Machine-learning estimates, not calculations

| crystal | space group | system | functional | result |
|---|---|---|---|---|
| monoclinic O₂Zr | P2₁/c | (W_Zr + Fᵢ) complex | ML-predicted HSE06 | binding energy Eb (W_Zr (q = +2) + Fᵢ (q = 0) -> (W_Zr–Fᵢ) (q = +2), positive = bound) -0.01 eV |
| rutile GeO₂ | - | (Al_Ge + Fe_Ge) complex | surrogate HSE06 | binding energy Eb (Al_Ge (q = -1) + Fe_Ge (q = +1) -> (Al_Ge–Fe_Ge) (q = 0), positive = bound) 0.56 eV |